These calculated values have been blurred a little, so none is exact

| Crystal | Symmetry | System | Functional | Remark | Result |
|---|---|---|---|---|---|
| polar orthorhombic HfO2 | Pca21 | complex of the Sc-on-Hf substitution and the Ti_Hf substitutional defect at nearest-neighbour separation | approximate HSE06 | - | location of ε(-1/-2) above the valence band edge 3.85 eV |
| 4H-SiC | - | N substituting for C paired with substitutional S on the C sublattice | approximate HSE06 | - | location of ε(+1/0) above the valence band edge 3.23 eV |
| alpha-Al2O3 | - | complex of a vacant Al site and Mg at a site normally held by Al at nearest-neighbour separation | approximate HSE06 | Mg_Al–v_Al can rearrange into a lower defect | thermodynamic -1/-2 level above the valence band 1.58 eV |
| monoclinic ZrO2 | - | interstitial H beside N substituting for O | approximate HSE06 | - | transition level above valence band (0/-2) 4.24 eV |
| α-quartz SiO2 | - | Sn occupying one Si site and the Al-on-Si substitution on neighbouring sites | approximate HSE06 | - | +1/0 ionization level above the VBM 0.61 eV |
| zinc-blende SiGe | - | complex of a H_i interstitial and an extra, interstitial O atom, an ordered alloy | approximate HSE06 | - | position of the +1/-1 level above the VBM 0.8 eV |
| bixbyite In2O3 | - | N at an O site paired with a missing O atom | approximate HSE06 | the host may rearrange around N_O–v_O(+4) | E(+4/+1) − E_VBM 0.84 eV |
| wurtzite AlN | - | B_Al-Ge_Al pair | approximate HSE06 | - | +1/-1 ionization level above the VBM 4.67 eV |
| B4 ZnO | - | nearest-neighbor pair of a N atom occupying an O site and substitutional Li on the Zn sublattice | approximate HSE06 | the host may rearrange around Li_Zn–N_O(+2) | (+2/-1) level measured from the valence band maximum 0.93 eV |
| bixbyite Y2O3 | - | N occupying one O site as a nearest neighbour of Al substituting for Y | approximate HSE06 | - | transition level above valence band (0/-1) 2.92 eV |
| crystalline InGaZnO4, with Ga and Zn ordered in rows | - | Li_Zn substitutional defect as a nearest neighbour of a single Al atom replacing Ga | approximate HSE06 | - | +1/0 level relative to the VBM 0.13 eV |
| wurtzite GaN | - | nearest-neighbor pair of substitutional Li on the Ga sublattice and an Al atom occupying a Ga site | approximate HSE06 | - | thermodynamic charge transition level (-1/-2) from the valence band 1.12 eV |